# Machine-learning estimates (not first-principles results)

When Co2RuGa (space group I4/mmm) is calculated with ML-r²SCAN, the magnitude of the spin polarisation P at the Fermi energy is 38.0 %.